Estimated by a model fitted to DFT

Within ML-estimated r2SCAN+rVV10, YGe(010) (Cmcm)/BN(0001) (P6_3/mmc) (remark: this method failed a lab check: work of separation) is found to have a W_sep of 0.34 J m-2.
NbRh3(110) (Pm-3m)/MgAl2O4(111) (Fd-3m) was studied in ML-estimated r2SCAN+rVV10 (remark: this method failed a lab check: work of separation), where its W_sep equals 2.87 J m-2.
PtGe2(010) (Pnnm)/Ca(110) (Fm-3m) was studied in ML-estimated r2SCAN+rVV10, where its W_sep equals 2.63 J m-2.
LiCoO2(10-14) (R-3m)/ZnSb(100) (Pbca) was studied in ML-estimated r2SCAN+rVV10, where its W_sep equals 0.61 J m-2.